Properties predicted by machine learning (not simulated directly)

With ML-r2SCAN+rVV10, we obtain for the NiAl (110)/1L-Bi2Te3 contact an unrelaxed work of adhesion of 1.00 J m⁻².

Calculations on the Ru (11-20)/1L-MoSi2N4 contact with ML-r2SCAN+rVV10 yield an unrelaxed work of adhesion of 0.86 J m⁻².

Calculations on the Ru (10-10)/1L-antimonene contact with ML-r2SCAN+rVV10 yield an unrelaxed work of adhesion of 3.65 J m⁻².

With ML-r2SCAN+rVV10, we obtain for the IrO2 (110)/1L-GaTe contact an unrelaxed work of adhesion of 0.65 J m⁻².

Calculations on the PdBi2/1L-SnS2 contact with ML-r2SCAN+rVV10 yield an unrelaxed work of adhesion of 0.43 J m⁻².

With ML-r2SCAN+rVV10, we obtain for the PtTe/1L-MoSi2N4 contact an unrelaxed work of adhesion of 0.30 J m⁻².

With ML-r2SCAN+rVV10, we obtain for monolayer WS2 on Cu(110) an unrelaxed work of adhesion of 0.97 J m⁻².

Calculations on the Hf (0001)/1L-GaTe contact with ML-r2SCAN+rVV10 yield an unrelaxed work of adhesion of 1.83 J m⁻².

With ML-r2SCAN+rVV10, we obtain for the Td-WTe2/1L-MoSSe (S side down) contact an unrelaxed work of adhesion of 0.28 J m⁻².

Calculations on the As (01-12)/1L-phosphorene contact with ML-r2SCAN+rVV10 yield an unrelaxed work of adhesion of 0.39 J m⁻².

With ML-r2SCAN+rVV10, we obtain for the Ni (111)/1L-ZrS2 contact an unrelaxed work of adhesion of 1.60 J m⁻².

With ML-r2SCAN+rVV10, we obtain for the VTe2/1L-SnO contact an unrelaxed work of adhesion of 0.23 J m⁻².